Machine-learning estimates, not calculations

## 4H-carborundum, complex formed by silicon-site vanadium and carbon-site platinum
ML-HSE06 results
binding energy E_b ((Pt_{C}-vanadium_{Si})[−1] from Pt_{C}[0] + vanadium_{Si}[−1], positive means attraction): 1.46 eV

## monoclinic HfO2, La on the Hf sublattice next to a single O interstitial
surrogate HSE06 results
binding energy evaluated at mid-gap: 0.17 eV